Estimates, from a fitted model

For each compound: ML-estimated thermal conductivity [W/(cm K)]; ML-estimated highest optical mode frequency [cm⁻¹]; ML-estimated characteristic Debye temperature [K]
orthorhombic CsAg2Br3 (space group Pnma) | 0.00159 175 102
Ba0.18Sr0.82SnO3 | 0.0324 757 518
YbSnAgS4 (space group Imma) | 0.0106 347 219
Zr2As | 0.109 277 317
Ba3Ir2O7 (space group Ccce) | 0.0222 649 296
LiY0.99Er0.01F4 | 0.056 460 429
HgEr2Se4 | 0.0122 220 174
Cu20Pd6P13 | 0.153 363 265
MgBi2Se4 | 0.0091 212 192
Sr2EuNbO6 | 0.0243 767 405
BeAl1.98Mn0.02O4 | 0.301 902 1038
NbCu3Se1.7S2.3 | 0.0284 416 271
LiCe6OsS12 | 0.0123 373 268
Co7Ge16Pt | 0.211 288 362
Li7Ga6Ag3S14 | 0.0165 438 303
LiAlCd3SeS4 | 0.0192 462 247
YZrNiB2Au | 0.157 593 377
Cs2Hg3(SnS4)2 | 0.00489 391 147
Zr4Se5 | 0.057 250 290
Al1.99Co0.01O3 | 0.274 779 1031
BeAl1.98Cr0.02O4 | 0.286 898 1045
SmTlS2 | 0.0120 242 206
Hg3Si2Te6 | 0.0064 435 130
Cs9BiS6 | 0.00388 267 121